Machine-learning estimates, not calculations

Q: What does ML-HSE06 give for K occupying one C site in the first coordination shell of the Li_i defect in 4H-SiC (remark: shallow levels aren't counted)?
A: The thermodynamic +2/+1 level above the valence band is 0.91 eV.

Task: estimate the ML-HSE06 result for the F_O-Nb_Hf pair in monoclinic HfO2 (remark: shallow levels aren't counted).
Answer: thermodynamic 0/-2 level above the valence band 5.67 eV

Task: estimate the estimated HSE06 result for the 1NN complex of the Sb-on-Hf substitution with a single Zr interstitial in Hf0.5Zr0.5O2 in hafnia's polar orthorhombic form, with Hf and Zr in alternate (001) planes (remark: shallow levels aren't counted).
Answer: ε(+3/+1) above the valence band maximum 3.66 eV

Q: What does ML-predicted HSE06 give for the Fe_i defect as a nearest neighbour of B on the Si sublattice in α-quartz SiO2 (remark: shallow levels aren't counted)?
A: The +1/0 thermodynamic level (from VBM) is 3.14 eV.

Q: What does surrogate HSE06 give for Mo on Al's site next to interstitial Cu in alpha-Al2O3 (remark: shallow levels aren't counted)?
A: The transition level for +2/+1 relative to the VBM is 3.94 eV.

Task: estimate the ML-HSE06 result for Re substituting for Al directly beside Zr occupying one Al site in wurtzite AlN in P63mc (remark: shallow levels aren't counted).
Answer: +3/+2 level, VBM-referenced 1.55 eV